Neural-network predictions for real and hypothetical materials (not first-principles results):

Q: What does ML-r2SCANh give for Zn2I5Cl (Pmma)?
A: The static εr is 6.7.

Task: estimate the ML-r2SCAN and r2SCAN+rVV10 result for UTl8Sn3Se12 (uranium thallium tin selenide) (C2).
Answer: static εr 22.3

Task: estimate the ML-r2SCAN meta-GGA result for ThSn2O6 (thorium tin oxide) (Pca21).
Answer: static εr 16.6

Task: estimate the ML-r2SCAN+U and HSE06 result for AlCrWO6 (aluminum chromium tungsten oxide) (P42nm).
Answer: static εr 18.4

Task: estimate the ML-r2SCAN+U and HSE06 result for Sr2Mn2Ti4O11(OH)4·2H2O (C2).
Answer: static εr 15.6

Task: estimate the ML-r2SCAN meta-GGA result for Ra3Sc2AmO9 (radium scandium americium oxide) (P-3m1).
Answer: static εr 27.1

Q: What does ML-r2SCAN meta-GGA give for Cu3VTe2S2 (P42/mnm)?
A: The static εr is 9.2.

Task: estimate the ML-r2SCAN meta-GGA result for MgZnAg8F12 (Fdd2).
Answer: static εr 10.3

Q: What does ML-HSE06 hybrid DFT give for Nd3ThO5N (P-3m1)?
A: The static εr is 24.3.

Q: What does ML-r2SCAN and r2SCAN+rVV10 give for Cs3Y2Br9 (P-3m1)?
A: The static εr is 7.1.

Task: estimate the ML-r2SCAN+U and HSE06 result for Cs2CoF4 (I4/mmm).
Answer: static εr 6.6

Task: estimate the ML-r2SCAN and r2SCAN+rVV10 result for RbNb3O8 (rubidium niobium oxide) (P21/m).
Answer: static εr 16.6

Task: estimate the ML-r2SCAN meta-GGA result for Ag2ScInSe3S (Cm).
Answer: static εr 10.6

Task: estimate the ML-r2SCAN+D4 result for Zr2TeO6 (P21/c).
Answer: static εr 24.6

Q: What does ML-r2SCAN+U and HSE06 give for Lu3ScCo4O12 (lutetium scandium cobalt oxide) (Pnma)?
A: The static εr is 14.7.

Q: What does ML-HSEsol give for Ga4GeS4 (Pa-3)?
A: The static εr is 10.1.

Task: estimate the ML-r2SCAN meta-GGA result for Ba2MnWO8 (barium manganese tungsten oxide) (I-4).
Answer: static εr 11.9

Task: estimate the ML-r2SCAN and r2SCAN+rVV10 result for RbPbTiTaS6 (P21/m).
Answer: static εr 47.0

Q: What does ML-r2SCAN and r2SCAN+rVV10 give for Zn4TePtSe5 (P-3m1)?
A: The static εr is 13.0.

Q: What does ML-r2SCAN and r2SCAN+rVV10 give for Cs2MgGe2S8 (P-1)?
A: The static εr is 6.9.

Task: estimate the ML-r2SCANh result for Pb3Zn3SO6(PO4)2 (P321).
Answer: static εr 18.7

Q: What does ML-r2SCAN and r2SCAN+rVV10 give for Sr3Si2As4 (C2/c)?
A: The static εr is 14.3.

Task: estimate the ML-r2SCAN meta-GGA result for SrCaLaAcO6 (Pc).
Answer: static εr 22.9

Task: estimate the ML-r2SCAN meta-GGA result for BTaO4 (P3121).
Answer: static εr 6.8